Values estimated by a neural network

compound, functional, remark, φBn [eV]
Fm-3m Pt(111) on Pnnm RuP2(010), ML-r2SCAN+rVV10 with HSE06 band edges, this method failed a lab check, 0.0